Approximate values: calculated results with some random noise added.

The E$_{bind}$ for B$_{Ga}$ (q = 0) + O$_{As}$ (q = -1) + 2 e⁻ → (B$_{Ga}$-O$_{As}$) (q = -3) (energy cost of separating the pair) for the complex formed by a B dopant on a Ga site and an O dopant on an As site in zinc-blende AsGa (F$\bar{4}$3m) (remark: B_Ga–O_As(-3) has rearranged away from the named sites; the host may rearrange around O_As(-1)), according to approximate HSE06, is 0.7 eV.
Our approximate r2SCAN estimate of the interface segregation energy E$_{seg}$ with respect to bulk Ge for F as an interstitial at the interface of Si0.5Ge0.5 on Ge(001) (1.55×10¹⁴ per cm²) (remark: the alloy is an ordered stand-in) is about -0.23 eV.
The approximate r2SCAN prediction for the interface segregation energy E$_{seg}$ with respect to bulk Si of interstitial Cl at the Ge/Si(001) interface (1.69×10¹⁴ cm⁻²) (remark: another sort of site lies lower) is 0.00 eV.
What does approximate r²SCAN+rVV10 with HSE06 band edges give for the hole barrier height of a Hf(0001) contact on IrSb$_3$(110) (remark: this method failed a lab check: a barrier's change between two metals on one substrate)? about -0.59 eV.
The E$_{bind}$ for Mg$_{Sc}$ (q = -1) + Mg$_{Sc}$ (q = -1) → (Mg$_{Sc}$-Mg$_{Sc}$) (q = -2) (energy cost of separating the pair) that approximate HSE06 assigns to the complex formed by a Mg dopant on a Sc site and a Mg dopant on a Sc site in cubic O$_3$Sc$_2$ (Ia$\bar{3}$) is about -0.19 eV.
The approximate r2SCAN prediction for the migration barrier height along [1 1 0] of H interstitial migration in Si$_2$Ti (Fddd, C54) is about 0.5 eV.
Within approximate r2SCAN, the upper-bound migration barrier for 3D percolation for Br interstitial migration in HfO$_4$Zr (Pc, ordered ferroelectric, q = +1) comes to 2.37 eV.
For N_Ge or N_Si at the interface between Si and the Si$_{0.75}$Ge$_{0.25}$(001) substrate (1.66×10¹⁴ cm⁻²) (remark: another sort of site lies lower; the alloy is an ordered stand-in; a nearly equal site gives another shift), the change in band lineup (Si minus Si$_{0.75}$Ge$_{0.25}$) at the approximate r2SCAN level of theory is about -0.05 eV.
Going by approximate r2SCAN, the activation energy for diffusion for diffusion of Pt-site Zr via Pt vacancies in Pt (Fm$\bar{3}$m, fcc) should be 1.9 eV.
Turning to the interface of β-Al$_{0.75}$In$_{0.5}$Ga$_{0.75}$O$_3$ with β-Al$_{1.25}$Ga$_{0.75}$O$_3$ on β-Ga$_2$O$_3$(010), the approximate dielectric-dependent hybrid+SOC E$_c$(β-Al$_{1.25}$Ga$_{0.75}$O$_3$) - E$_c$(β-Al$_{0.75}$In$_{0.5}$Ga$_{0.75}$O$_3$) amounts to about 1.28 eV.
Note that the approximate HSE06 E$_{bind}$ for neutral defects (energy cost of separating the pair) for the complex formed by a Sr dopant on a Hf site and Cu in an interstitial position in monoclinic HfO$_2$ (P2$_1$/c) (remark: the host may rearrange around Sr_Hf(0)) is about 5.86 eV.
